Q: What does ML-DFT-r2SCAN give for Bi1 Ca2 Pt2 (space group No. 71)?
A: The energy of formation including the spin-orbit interaction is -0.9 eV per atom.